formula; space group; method; efficiency of an ideal solar cell 0.5 μm thick by direct absorption [%]
Te19H14Ir2O; Pmc21; ML-r2SCAN+rVV10 shifted to the HSE06 gap; 23.8
Na2Ni3F8; C2/m; ML-r2SCAN+U shifted to the HSE06 gap; 0.1
RbAgAc2F8; Pmmm; ML-r2SCAN shifted to the HSE06 gap; 0.0
Li4ThW4O16; I41/a; ML-r2SCAN shifted to the HSE06 gap; 0.1
CsTlCl2; R-3m; ML-r2SCAN+rVV10 shifted to the HSE06 gap; 0.0
Sr5Y7Al16Cr2Si2O48; P1; ML-r2SCAN+U shifted to the HSE06 gap; 18.9
AgBa4Sb3O12; Im-3m; ML-r2SCAN shifted to the HSE06 gap; 16.5
TlPu(CO3)2; C2/c; ML-r2SCAN shifted to the HSE06 gap; 0.2